Estimates for ideal, clean interfaces

Crystal  Theory  Remark  Work of separation [J/m²]
Pm-3m LaPd3(100) on I41md TaAs(101)  surrogate r2SCAN+rVV10  -  3.2
Hf(0001)/GaPO4(01−12)  surrogate r2SCAN+rVV10  this method failed a lab check: a work of adhesion's change between two substrates  2.59
La2Sn2O7(100) (Fd-3m) covered by YRh2(100) (Fd-3m)  surrogate r2SCAN+rVV10  this method failed a lab check: work of separation  4.29
WC(10-10) (P-6m2) covered by Cs(100) (Im-3m)  surrogate r2SCAN+rVV10  -  1
MgO2H2(0001) (P-3m1) covered by ZrNi3(0001) (P63/mmc)  surrogate r2SCAN+rVV10  this method failed a lab check: work of separation  0.85
CoAl(110)/Pd2Si(10−11)  surrogate r2SCAN+rVV10  this method has passed no lab check, and failed one on pairs that react  3.1
Ba3In2O6(001) (I4/mmm) covered by YSi(001) (Cmcm)  surrogate r2SCAN+rVV10  this method failed a lab check: work of separation  1.42
Li(100) (Im-3m) covered by Ta3Al2C(110) (P4132)  surrogate r2SCAN+rVV10  -  2.24
HfSiO4(110) (I41/amd) covered by MoSi2(001) (I4/mmm)  surrogate r2SCAN+rVV10  this method failed a lab check: work of separation  1.08
Fm-3m Pt(100) on I4/mcm Nb5Si3(110)  surrogate r2SCAN+rVV10  -  5.7
Ba3P2O8(01-15) (R-3m) covered by Nb2GaC(0001) (P63/mmc)  surrogate r2SCAN+rVV10  this method failed a lab check: work of separation  1.32
InSe(0001) (P63/mmc) covered by Ti3AlN(100) (Pm-3m)  surrogate r2SCAN+rVV10  this method failed a lab check: work of separation  1.33